Na5SnAs3 [P21/c]
functional: ML-r2SCAN and r2SCAN+rVV10
static dielectric constant κ: 15.5

Ba2CaIrO6 [Pbcn]
functional: ML-DFT (r2SCAN)
static dielectric constant κ: 20.8